A fitted model's guesses for materials that may not exist (not calculations):

CeZrB4H16F4 in P21; ML-r²SCAN+rVV10; formation energy per atom -1.0 eV per atom
ZnB12C2 in C2, No. 5; ML-r²SCAN; formation energy per atom 0.0 eV per atom
Mg<sub>5</sub>Ga<sub>2</sub>Al<sub>2</sub> in C2/m, #12; ML-r²SCAN; formation energy per atom 0.0 eV per atom
Ca<sub>3</sub>Ba<sub>2</sub>Au in P4/mmm, #123; ML-r²SCAN; formation energy per atom -0.3 eV per atom
BaSrSiGe in Amm2, #38; ML-r²SCAN; formation energy per atom -0.6 eV per atom
Zn3WN4 in Pmn21; ML-r²SCAN+rVV10; formation energy per atom -0.5 eV per atom
MnIn4ON4 in Cmc21; ML-r²SCAN+rVV10; formation energy per atom -0.5 eV per atom
Al5As3Te3 in Pmm2; ML-HSE06; formation energy per atom -0.6 eV per atom